Estimated by a model fitted to DFT

Task: estimate the surrogate r²SCAN+rVV10 result for rhombohedral InF₃(101̄4) with a cubic YH₂(110) overlayer (remark: this method failed a lab check: work of separation).
Answer: work of separation 3.11 J/m²

Task: estimate the surrogate r²SCAN+rVV10 result for matlockite-type BaHCl(001) with a tetragonal TiGa₃(001) overlayer (remark: this method failed a lab check: work of separation).
Answer: work of separation 0.52 J/m²

Q: What does surrogate r²SCAN+rVV10 give for tetragonal MgF₂(110) with a 6H SiC(101̄0) overlayer?
A: The work of separation is 0.89 J/m².

Task: estimate the surrogate r²SCAN+rVV10 result for I41/amd Sn(110) on R-3c Ni3C(11-23).
Answer: work of separation 2.8 J/m²

Q: What does surrogate r²SCAN+rVV10 give for monoclinic SrNb₂O₆(010) with a tetragonal CuInS₂(110) overlayer?
A: The work of separation is 0.55 J/m².

Q: What does surrogate r²SCAN+rVV10 give for Pm-3m LuMg(111) on P213 CoSi(111)?
A: The work of separation is 3.45 J/m².

Task: estimate the surrogate r²SCAN+rVV10 result for B1 LaBi(100) with a hexagonal close-packed Os(101̄1) overlayer.
Answer: work of separation 2.6 J/m²

Task: estimate the surrogate r²SCAN+rVV10 result for CsCl-type ErMg(110) with a cubic ZrRh₃(110) overlayer.
Answer: work of separation 4.41 J/m²

Task: estimate the surrogate r²SCAN+rVV10 result for cubic TiPtGe(100) with a cubic TiN(100) overlayer (remark: this method failed a lab check: work of separation).
Answer: work of separation 1.7 J/m²

Q: What does surrogate r²SCAN+rVV10 give for cubic LuMg(100) with a bct In(110) overlayer?
A: The work of separation is 2.35 J/m².

Q: What does surrogate r²SCAN+rVV10 give for orthorhombic V₂B₃(010) with a body-centered cubic Nb(100) overlayer?
A: The work of separation is 4.91 J/m².

Q: What does surrogate r²SCAN+rVV10 give for cubic GaAs(100) with a cubic YPd₃(110) overlayer (remark: this method failed a lab check: work of separation)?
A: The work of separation is 2.48 J/m².